Surrogate-model predictions for real and hypothetical materials (not calculations).

ML-r2SCAN predicts that the (100) face of orthorhombic NiGe$_{2}$O$_{5}$ (Pbam, no. 55) has an ionisation energy of 6.85 eV.
ML-PBEsol predicts that the (10$\bar{1}$4) face of rhombohedral Ho$_{4}$BPd$_{6}$S$_{6}$ (R$\bar{3}$m, no. 166) has a surface energy σ of 0.85 J m⁻².
ML-HSE06 predicts that orthorhombic ScC$_{3}$H$_{3}$O$_{4}$I$_{2}$·H$_{2}$O (Pnnm, no. 58) has an estimated electronic band gap of 3.73 eV.
ML-r2SCAN gives Pd2Te3 (P-3m1) a resistivity ρ at 300 K of 30.6 μΩ·cm.
ML-r2SCAN+rVV10 with HSE06 band edges predicts that Pb(111) on MgCO3(10−14) (calcite structure) has a φ$_{Bn}$ of 2.42 eV.
ML-optB86b-vdW predicts that monoclinic Ta$_{3}$Nb$_{2}$V (C2/m, no. 12) has a ΔE$_{f}$ of 0.05 eV per atom.
ML-r2SCAN+rVV10 gives orthorhombic Al$_{4}$SnTe$_{7}$ (Pmn2$_{1}$, no. 31) a K$_{0}$ of 20.2 GPa.
ML-r2SCAN predicts that monoclinic In$_{2}$CoTe$_{4}$Pd$_{9}$ (P2$_{1}$/c, no. 14) has a modulus of elasticity in shear of 31.3 GPa.